| Compound | Space group | Case | Theory | Result |
|---|---|---|---|---|
| Yb5Si3C | P6_3/mcm, no. 193 | (10-11) surface plane | ML-DFT (r2SCAN) | DFT-r2SCAN adsorption energy of atomic fluorine -2.90 eV |
| BaPt2GeNb | P2_1/m, no. 11 | (100) surface plane | an ML model of the study of adsorption in HSE06 (starting from r2SCAN's structures) | energy of adsorption of CO from the Heyd–Scuseria–Ernzerhof (HSE06) functional -1.39 eV |
| Cd2ZrGeN4 | Pmn2_1, no. 31 | (010) surface plane | an ML model of the study of adsorption in HSE06 (starting from r2SCAN's structures) | energy of adsorption of CO from the Heyd–Scuseria–Ernzerhof (HSE06) functional -0.65 eV |
| intermetallic IrAcV | Cmce, no. 64 | (001) surface plane | ML-DFT (r2SCAN) | DFT-r2SCAN adsorption energy of atomic hydrogen -0.81 eV |
| YScMg4 | F-43m | (100) surface | ML-RPBE | E_ad of O using RPBE -2.91 eV |
| Co6Si2B | P-62m, no. 189 | (10-11) surface plane | ML-BEEF-vdW, on RPBE's structures | O adsorption energy (BEEF-vdW) -0.64 eV |
| intermetallic Sc5Co2Cu | I4/mcm, no. 140 | (110) surface plane | ML-DFT (r2SCAN) | DFT-r2SCAN adsorption energy of atomic nitrogen -2.70 eV |
| BVO4 | I4_1/a, no. 88 | (001) surface plane | ML-RPBE | E_ad of H using RPBE -0.46 eV |
| In35Cu9Ag3Au2 | P4/mmm | (101) surface | ML-RPBE | E_ad of H using RPBE 0.26 eV |
| Ni2IrPt | P4/m | (100) surface | ML-DFT (r2SCAN) | DFT-r2SCAN adsorption energy of atomic chlorine -1.46 eV |
| strontium nickel antimonide (SrNi3Sb3) | R-3c, no. 167 | (01-12) surface plane | ML-RPBE | E_ad of S using RPBE -1.05 eV |
| iron cobalt silicide (FeCoSi2) | P2_1, no. 4 | (100) surface plane | an ML model of the study of adsorption in HSE06+D4 (starting from r2SCAN's structures) | energy change on hydrogen adsorption using the HSE06 hybrid functional with Grimme's D4 dispersion -0.43 eV |